Estimated by a model fitted to DFT

compound	method	remark	work of separation [J m⁻²]
P6/mmm LaCu2(10-11) on Pnma NiGe(001)	surrogate r²SCAN+rVV10	-	2.49
AgI(111)B covered by NbBO₄(110)	surrogate r²SCAN+rVV10	-	0.2
W(110) on O-ended PdCoO2(0001) (delafossite structure)	surrogate r²SCAN+rVV10	this method has passed no lab check, and failed one on pairs that react	4.35
P63mc InN(10-10) on Pnma SrCO3(001)	surrogate r²SCAN+rVV10	-	0.98
Si₂N₂O(100) covered by Li(111)	surrogate r²SCAN+rVV10	this method failed a lab check: work of separation	3.43
P63mc BeO(10-10) on Pnma Sr2Sn(101)	surrogate r²SCAN+rVV10	-	1.02
Fm-3m CoSi2(111) on F-43m BeSe(110)	surrogate r²SCAN+rVV10	this method failed a lab check: work of separation	0.34
Fm-3m Au(111) on Pnma SrY2O4(001)	surrogate r²SCAN+rVV10	this method failed a lab check: work of separation	1.01